Estimated by a model fitted to DFT

* VB(010)/LuRh2(100) junction: ML-r²SCAN+rVV10 work of separation 4.8 J m-2
* P-4m2 Ga2AsP(100) [zincblende (110)] on R-3c InF3(01-12): ML-r²SCAN+rVV10 work of separation 0.99 J m-2
* Cu2SnTe3(101)/ZrSe2(0001) junction: ML-r²SCAN+rVV10 (remark: this method failed a lab check: work of separation) work of separation 0.37 J m-2
* BaMoO3(111)/NiS(11-20) junction: ML-r²SCAN+rVV10 work of separation 2.58 J m-2
* Pd5B2(100)/Ta5Si3(101) junction: ML-r²SCAN+rVV10 work of separation 4.31 J m-2
* TbTe(100)/LiGa(100) junction: ML-r²SCAN+rVV10 work of separation 1.1 J m-2
* YbHg(100)/MgIn2S4(100) junction: ML-r²SCAN+rVV10 (remark: this method failed a lab check: work of separation) work of separation 2.59 J m-2
* TiAl(101)/Mo5Ge3(110) junction: ML-r²SCAN+rVV10 work of separation 3.75 J m-2
* P63/mmc BN(0001) on P63/mmc Na3As(10-10): ML-r²SCAN+rVV10 work of separation 0.22 J m-2
* Cu(100)/As2Te3(201) junction: ML-r²SCAN+rVV10 (remark: this method failed a lab check: work of separation) work of separation 1.4 J m-2
* TiSi2(111) (Fddd)/Hf3Si2(111) junction: ML-r²SCAN+rVV10 work of separation 3.3 J m-2
* Fm-3m Ag(111) on R-3m GaGeTe(0001): ML-r²SCAN+rVV10 (remark: this method failed a lab check: work of separation) work of separation 0.61 J m-2